Typical ML-estimated optical dielectric constant of Cs2Ho6CuTi6O23: 3.85